| Crystal | Symmetry | Theory | K0 [GPa] |
|---|---|---|---|
| Cd4Co3H2Pd9 | P6/mmm, no. 191 | ML-PBEsol | 160 |
| Be2SiSe4 | P2, no. 3 | ML-r2SCAN+rVV10 | 56 |
| SrAlB3O6F2 | P21/c, no. 14 | ML-r²SCAN | 65 |
| Cs2YCuAs2 | P-4m2, no. 115 | ML-r2SCAN+rVV10 | 28 |
| GdCuHg6Zn8Se8S8 | Cm, no. 8 | ML-r2SCAN+rVV10 | 63 |
| Mg5CuZn4 | P4/mmm | ML-r²SCAN | 61 |
| CuZr2N3 | P21/m, no. 11 | ML-r²SCAN | 180 |
| RbCuF4 | P21/c, no. 14 | ML-r2SCAN+U | 28 |
| Sc2SbS | R-3m, no. 166 | ML-r2SCAN+rVV10 | 87 |
| SnLaCr2O6 | Pmn21, no. 31 | ML-r2SCAN+U | 189 |
| Si7Ni8Ir8Pt6 | P4/mmm, no. 123 | ML-r²SCAN | 265 |
| Sc24As4P3N9 | I-43m | ML-r²SCAN | 120 |